ScCrHg₅Pd₃₃ (P4mm, #99), (001) surface plane | ML-RPBE | adsorption energy of atomic hydrogen at the GGA-RPBE level -0.22 eV
C10H8AgN3O2 (P2/c), (111) surface | ML-RPBE | adsorption energy of atomic oxygen at the GGA-RPBE level 2.17 eV
Ta₂Se (Pnma, #62), (100) surface plane | an ML model of the study of adsorption in HSE06 (starting from r2SCAN's structures) | energy of hydrogen adsorption with the Heyd–Scuseria–Ernzerhof (HSE06) functional -0.95 eV
ZnBi₂Se₄ (R3̄m, #166), (0001) surface plane | an ML model of the study of adsorption in HSE06+D4 (starting from r2SCAN+rVV10's structures) | ΔE_ads(CO) at the HSE06-D4 level -0.12 eV
KTlSe₃ (Cmc2₁, #36), (110) surface plane | an ML model of the study of adsorption in HSE06 (starting from r2SCAN's structures) | energy of oxygen adsorption with the Heyd–Scuseria–Ernzerhof (HSE06) functional 1.74 eV
KMo₆Se₇ (R3̄, #148), (0001) surface plane | ML-RPBE | adsorption energy of atomic chlorine at the GGA-RPBE level -0.34 eV
Er₆Zn₂₃ (Fm3̄m, #225), (111) surface plane | ML-RPBE | adsorption energy of CO calculated with the RPBE functional -1.42 eV
La₄AgTe₈Pd₄Rh₃ (P4̄m2, #115), (100) surface plane | ML-RPBE | adsorption energy of atomic hydrogen at the GGA-RPBE level -0.14 eV
Al4Sb3P (I-42m), (102) surface | an ML model of the study of adsorption in HSE06 (starting from r2SCAN's structures) | E_ads of CO (HSE06) -0.53 eV
Pd₃Cu₂₁Ag₂Au₁₀ (C2/m, #12), (001) surface plane | ML-RPBE | adsorption energy of atomic oxygen at the GGA-RPBE level 2.24 eV
Sr₂CrO₄ (I4/mmm, #139), (110) surface plane | ML-RPBE | adsorption energy of atomic hydrogen at the GGA-RPBE level -0.84 eV
Tl₂Po₅ (C2/m, #12), (100) surface plane | ML-RPBE | adsorption energy of atomic hydrogen at the GGA-RPBE level 0.72 eV